Surrogate-model predictions

When F on O's site next to Lu on Hf's site in HfO2 (Pca21) is calculated with ML-HSE06, the pairing energy for F_O⁺¹ + Lu_Hf⁻¹ -> (F_O-Lu_Hf)⁰ (energy cost of separating the pair) is 0.42 eV. When the vacancy–vacancy complex (v_Ga–v_Ga) in gallium nitride (GaN) is calculated with ML-HSE06, the pairing energy for v_Ga⁰ + v_Ga⁺¹ -> (v_Ga-v_Ga)⁺¹ (energy cost of separating the pair) is 1 eV. When the Te–F complex (Te_O–Fᵢ) in α-quartz silica (#154) is calculated with ML-estimated HSE06, the pairing energy for Fermi energy at the conduction band edge (energy cost of separating the pair) is 0.64 eV. When the Na–Na complex (Naᵢ–Naᵢ) in θ-alumina (#12) is calculated with ML-estimated HSE06, the pairing energy for Naᵢ⁺¹ + Naᵢ⁺¹ -> (Naᵢ-Naᵢ)⁺² (energy cost of separating the pair) is -0.37 eV. When Cu on Ga's site next to Sc on Ga's site in β-Ga2O3 (C2/m) is calculated with ML-HSE06, the pairing energy for neutral pair from neutral constituents (energy cost of separating the pair) is 0.08 eV. We ran ML-HSE06 on the Cl–Sc complex (Cl_C–Sc_Si) in 4H-silicon carbide (#186) and found that its pairing energy for Cl_C⁻¹ + Sc_Si⁻¹ -> (Cl_C-Sc_Si)⁻² (energy cost of separating the pair) is 0.78 eV. When the Ge–Sr complex (Ge_Al–Sr_Al) in aluminum nitride (AlN) is calculated with ML-predicted HSE06, the pairing energy for Ge_Al⁺¹ + Sr_Al⁺¹ -> (Ge_Al-Sr_Al)⁺² (energy cost of separating the pair) is -0.14 eV.